Machine-learning estimates, not calculations

Q: What does estimated DFT-HSE06 give for the Ti-Sr pair (Ti_Ca–Sr_Ca) in fluorite calcium fluoride (remark: shallow levels aren't counted)?
A: The (0/1-) thermodynamic transition level below the conduction band edge is 0.5 eV.

Q: What does ML-predicted DFT-HSE06 give for the P-N pair (P_N–N_B) in hexagonal boron nitride (remark: shallow levels aren't counted)?
A: The (2+/1+) thermodynamic transition level below the conduction band edge is 4.91 eV.